Surrogate-model predictions

* P-43m Cu3TaS4(100) on P-4m2 AlInP2(001) [zincblende (100)]: estimated r2SCAN+rVV10 work of separation 1.22 J/m²
* cubic HoTl(111) on an orthorhombic SnS(100) substrate: estimated r2SCAN+rVV10 (remark: this method failed a lab check: work of separation) work of separation 1.5 J/m²
* hexagonal Pt<sub>2</sub>Si<sub>3</sub>(0001) on a cubic PdCu<sub>3</sub>(111) substrate: estimated r2SCAN+rVV10 work of separation 2.98 J/m²
* tetragonal Fe<sub>2</sub>B(101) on a cubic C(100) substrate: estimated r2SCAN+rVV10 (remark: this method failed a lab check: work of separation) work of separation 4.44 J/m²
* Pnma PtSi(100) on P-62m TaN(11-20): estimated r2SCAN+rVV10 work of separation 1.98 J/m²
* tetragonal Pa(110) on an orthorhombic TlF(100) substrate: estimated r2SCAN+rVV10 (remark: this method failed a lab check: work of separation) work of separation 1.33 J/m²
* Fm-3m HfB12(111) on F-43m ZnTe(110): estimated r2SCAN+rVV10 (remark: this method failed a lab check: work of separation) work of separation 1.22 J/m²
* hexagonal Ti<sub>3</sub>Al(0001) on a hexagonal Tc(0001) substrate: estimated r2SCAN+rVV10 work of separation 5.08 J/m²
* cubic Ba<sub>3</sub>SnO(100) on a hexagonal Zr<sub>5</sub>Ge<sub>3</sub>(10-10) substrate: estimated r2SCAN+rVV10 work of separation 1.82 J/m²
* tetragonal TaMoN(001) on a rhombohedral Bi(01-12) substrate: estimated r2SCAN+rVV10 work of separation 1.01 J/m²
* hexagonal LaCu<sub>2</sub>(10-10) on a tetragonal SrGa<sub>4</sub>(103) substrate: estimated r2SCAN+rVV10 work of separation 2.26 J/m²
* I4/mmm K2HgO2(001) on Pnma SrSnO3(001): estimated r2SCAN+rVV10 work of separation 0.45 J/m²
* rhombohedral Ti<sub>2</sub>O<sub>3</sub>(0001) on a cubic Ni(111) substrate: estimated r2SCAN+rVV10 work of separation 2.69 J/m²
* cubic Mg<sub>2</sub>Si(111) on a tetragonal BaTe<sub>3</sub>(100) substrate: estimated r2SCAN+rVV10 work of separation 1.12 J/m²
* Cmcm Y3Ge4(001) on P-3m1 Ge2As2Te5(0001): estimated r2SCAN+rVV10 (remark: this method failed a lab check: work of separation) work of separation 1 J/m²
* P-3m1 Ti2O(10-10) on 4H SiC(10-10): estimated r2SCAN+rVV10 (remark: this method failed a lab check: work of separation) work of separation 4.85 J/m²
* cubic YSb(100) on a rhombohedral BaGeF<sub>6</sub>(11-20) substrate: estimated r2SCAN+rVV10 (remark: this method failed a lab check: work of separation) work of separation 0.41 J/m²
* orthorhombic SrNbO<sub>3</sub>(010) on an orthorhombic PtGe<sub>2</sub>(010) substrate: estimated r2SCAN+rVV10 work of separation 1.66 J/m²
* orthorhombic ZrSi<sub>2</sub>(021) on a rhombohedral Sb<sub>2</sub>Te<sub>2</sub>Se(0001) substrate: estimated r2SCAN+rVV10 (remark: this method failed a lab check: work of separation) work of separation 0.48 J/m²
* P63/mmc Ti2GaC(0001) on Pm-3m NbIr3(100): estimated r2SCAN+rVV10 work of separation 6.41 J/m²
* tetragonal MoSi<sub>2</sub>(101) on a hexagonal PtSn(10-10) substrate: estimated r2SCAN+rVV10 work of separation 2.32 J/m²
* Fm-3m Pd(111) on C2/m GaTe(20-1): estimated r2SCAN+rVV10 (remark: this method failed a lab check: work of separation) work of separation 1.12 J/m²
* orthorhombic BiCuS<sub>2</sub>(001) on a cubic TiPtGe(100) substrate: estimated r2SCAN+rVV10 work of separation 1.84 J/m²
* hexagonal BaAg<sub>5</sub>(10-10) on a tetragonal LaOBr(001) substrate: estimated r2SCAN+rVV10 (remark: this method failed a lab check: work of separation) work of separation 0.45 J/m²